At the ML-HSE06 with spin–orbit coupling level, the In0.5Al0.4375Ga0.0625P/gallium arsenide heterojunction, strained to AlP (110) (remark: this method failed a lab check) shows a barrier height for electrons going from In0.5Al0.4375Ga0.0625P to GaAs of 0.32 eV.
According to ML-HSE06 with spin–orbit coupling, the Al0.625Ga0.375As0.5Sb0.5/In0.4375Al0.3125Ga0.25As0.25P0.75 heterojunction, strained to InP (001) (remark: this method failed a lab check) has a barrier height for electrons going from Al0.625Ga0.375As0.5Sb0.5 to In0.4375Al0.3125Ga0.25As0.25P0.75 of -0.38 eV.
At the ML-HSE06 with spin–orbit coupling level, the gallium arsenide/Hg0.3125Zn0.6875S0.6875Se0.3125 heterojunction, strained to InP (001) (remark: this method failed a lab check) shows a barrier height for electrons going from GaAs to Hg0.3125Zn0.6875S0.6875Se0.3125 of -0.15 eV.
According to ML-HSE06 with spin–orbit coupling, the indium phosphide/Al0.375Ga0.625As0.375Sb0.625 heterojunction, strained to AlAs0.5Sb0.5 (001) (remark: this method failed a lab check) has a barrier height for electrons going from InP to Al0.375Ga0.625As0.375Sb0.625 of 0.58 eV.
According to ML-HSE06 with spin–orbit coupling, Al0.625Ga0.375N/In0.25Al0.5625Ga0.1875N on AlN(0001) (remark: this method failed a lab check) has a barrier height for electrons going from Al0.625Ga0.375N to In0.25Al0.5625Ga0.1875N of -0.98 eV.
At the ML-HSE06 with spin–orbit coupling level, In0.3125Ga0.6875As/AlAs0.5625Sb0.4375 on In0.625Al0.375As(001) (remark: this method failed a lab check) shows a barrier height for electrons going from In0.3125Ga0.6875As to AlAs0.5625Sb0.4375 of 0.84 eV.
According to ML-HSE06 with spin–orbit coupling, the In0.125Al0.5625Ga0.3125Sb/Hg0.375Zn0.625Se0.625Te0.375 heterojunction, strained to GaSb (110) (remark: this method failed a lab check) has a barrier height for electrons going from In0.125Al0.5625Ga0.3125Sb to Hg0.375Zn0.625Se0.625Te0.375 of -1.08 eV.
According to ML-HSE06 with spin–orbit coupling, the germanium/Ga0.625In0.375As heterojunction, strained to InAs (110) (remark: this method failed a lab check) has a barrier height for electrons going from Ge to In0.375Ga0.625As of 0.06 eV.